Machine-learning estimates, not calculations

Crystal & Functional & Remark & Work of separation [J/m²] \\
\hline
cubic ScPt3(111)/cubic CdF2(111) stack & ML-r2SCAN+rVV10 & this method failed a lab check: work of separation & 1.27 \\
hexagonal CuI(0001)B/orthorhombic PbBr2(001) stack & ML-r2SCAN+rVV10 & - & 0.21 \\
tetragonal WSi2(110)/tetragonal LaOF(101) stack & ML-r2SCAN+rVV10 & this method failed a lab check: work of separation & 1.16 \\
hexagonal LaGa2(10-12)/monoclinic MoTe2(001) stack & ML-r2SCAN+rVV10 & - & 1.08 \\
P213 PtAl(110) on Pm-3n W(110) & ML-r2SCAN+rVV10 & - & 5.03 \\
rhombohedral PdCoO2(0001)/tetragonal CuGaTe2(110) stack & ML-r2SCAN+rVV10 & this method failed a lab check: work of separation & 2.56 \\
Cmcm Pd3Te2(010) on Fm-3m Ba2MgWO6(110) & ML-r2SCAN+rVV10 & this method failed a lab check: work of separation & 0.78 \\
Pm-3m SmRh(110) on C2/m Nb2Se(001) & ML-r2SCAN+rVV10 & - & 1.93 \\
rhombohedral CaSnO3(10-14)/tetragonal BaSrTi2O6(100) [perovskite (110)] stack & ML-r2SCAN+rVV10 & - & 1.6 \\
cubic Ag(110)/tetragonal Pd4S(001) stack & ML-r2SCAN+rVV10 & - & 2.63 \\
P63/mmc Nb2AlC(0001) on I-42d ZnGeP2(101) & ML-r2SCAN+rVV10 & this method failed a lab check: work of separation & 3.25 \\
hexagonal TiSe(10-10)/cubic Cu(100) stack & ML-r2SCAN+rVV10 & - & 1.54 \\
cubic TiN(100)/tetragonal ThOSe(001) stack & ML-r2SCAN+rVV10 & this method failed a lab check: work of separation & 0.89 \\
hexagonal Hf(10-10)/tetragonal SnO2(101) stack & ML-r2SCAN+rVV10 & this method failed a lab check: work of separation & 6.01 \\
Rh(111)/TiB(101) (FeB structure) interface & ML-r2SCAN+rVV10 & this method has passed no lab check, and failed one on pairs that react & 4.75 \\
cubic TbHg(100)/rhombohedral Ga2O3(01-12) stack & ML-r2SCAN+rVV10 & this method failed a lab check: work of separation & 3.32 \\
F-43m ZnSe(100) on Fm-3m KI(100) & ML-r2SCAN+rVV10 & - & 0.3 \\
orthorhombic Ca2Si(100)/cubic CaSe(100) stack & ML-r2SCAN+rVV10 & - & 0.71 \\
I4/mmm Pr2O2Te(103) on F-43m AlAs(110) & ML-r2SCAN+rVV10 & - & 0.89 \\
cubic Ag(110)/tetragonal NbRu(101) stack & ML-r2SCAN+rVV10 & - & 2.58 \\
tetragonal NbIr(100)/cubic ScF3(100) stack & ML-r2SCAN+rVV10 & this method failed a lab check: work of separation & 1.06 \\
orthorhombic TlI(111)/cubic TmN(100) stack & ML-r2SCAN+rVV10 & - & 0.49 \\
cubic YPt2(110)/cubic Li(110) stack & ML-r2SCAN+rVV10 & - & 2.58 \\
cubic LiBr(110)/cubic LiZnP(110) stack & ML-r2SCAN+rVV10 & - & 0.76 \\